All values below are estimates from a machine-learned model of what the named method would give, not calculations or measurements. Some random noise has been added.

Applied to Ir(001) on ZnO(10-10) (wurtzite structure) with 1.2e15 atoms/cm² of Al trapped beneath the film (remark: this method failed a lab check: a work of adhesion's change between two substrates), ML-predicted r2SCAN+rVV10 gives the interfacial work of separation as about 2.8 J/m2.
Modelling the Ti_Si substitutional defect with an extra Ag atom between lattice sites as its nearest neighbour in silicon with ML-predicted HSE06, one finds that the pair dissociation energy (energy needed to split the neutral pair into isolated neutral defects) is 2.6 eV.
The ML-predicted HSE06 functional places the trap binding energy (last interstitial only, all species neutral, positive if trapped) for one B atom in an interstitial position attached to a single B3V defect in germanium at 4.3 eV.
Property: interfacial work of separation (both surfaces relaxed, impurity retained by the one that binds it more strongly); system: a film of NiAl(110) on γ-LiAlO2-type LiAlO2(100) with 9.4 atoms/nm² of S at the interface (remark: this method failed a lab check: a work of adhesion's change between two substrates); ML-predicted r2SCAN+rVV10 value: about 0.6 J/m2.
In the case of Sc at an interstitial site at the Si(110) face beneath a layer of Sn (remark: an idealized interface), the interfacial segregation energy from ML-predicted r2SCAN is -1.7 eV.
Within ML-predicted r2SCAN+rVV10, the interfacial work of separation for the interface between Au(111) and Ti-ended PbTiO3(100) (tetragonal perovskite structure) containing 3.1e14 atoms/cm² of Si (remark: this method failed a lab check: a work of adhesion's change between two substrates) comes to about 1.65 J/m².
The pair binding strength (energy by which the neutral pair lies below its separate neutral constituents) for Te occupying one S site with an extra Pd atom on the monolayer as its nearest neighbour in monolayer MoS2, according to ML-predicted HSE06, is 0.25 eV.
The ML-predicted HSE06 data give the defect-pair binding energy for bixbyite Y2O3 with an interstitial S atom sitting right next to a single F atom replacing O (remark: all defects neutral) as 3.4 eV.
ML-predicted r2SCAN interfacial dopant segregation energy for interstitial S at the Si(110) face beneath a layer of TaPt3 (remark: an idealized interface): -1.5 eV.
